BaZr2O5 (Cmce) was studied in ML-r²SCAN, where its static dielectric constant equals 28.0.
CaAl2F8 (I-4c2) was studied in ML-r²SCAN, where its static dielectric constant equals 5.47.
BaBi6O4(PO4)4 (P-1) was studied in ML-HSE06, where its static dielectric constant equals 33.5.
Sr2AgInO4 (P4/mmm) was studied in ML-r²SCAN, where its static dielectric constant equals 13.9.
Cs9Fe17Cu3O30 (P2_1) was studied in ML-PBEsol+U, where its static dielectric constant equals 12.4.
Within ML-r2SCAN and r2SCAN+rVV10, Ba3Sr2CaTe6 (C2/m) is found to have a static dielectric constant of 11.1.
Within ML-r2SCAN and r2SCAN+rVV10, GaAl4Sb5 (P2_1/c) is found to have a static dielectric constant of 12.2.
Within ML-r²SCAN, manganese thiogallate (MnGa2S4) (Pna2_1) is found to have a static dielectric constant of 8.5.
Within ML-r2SCAN and r2SCAN+rVV10, Rb13SiSnBi3Se15 (P1) is found to have a static dielectric constant of 8.4.
Within ML-r2SCAN+U and HSE06, MgTa6Co3Sn3O25 (Pm) is found to have a static dielectric constant of 26.8.
Li6Zr6HBr18 (P1) was studied in ML-r2SCAN and HSE06, where its static dielectric constant equals 8.8.
Sr4Be2ZnSi3SeO12 (Cm) was studied in ML-r²SCAN, where its static dielectric constant equals 9.9.
SrCaCu2B2S6 (P1) was studied in ML-HSE06, where its static dielectric constant equals 9.3.
Cs2AcPu3O12 (C2/m) was studied in ML-r2SCAN and HSE06, where its static dielectric constant equals 14.0.
Ag4HgGe2Te7 (Pnc2) was studied in ML-r²SCAN, where its static dielectric constant equals 16.5.
Within ML-r2SCAN and r2SCAN+rVV10, AlGa7Mo4O24 (P2/c) is found to have a static dielectric constant of 21.9.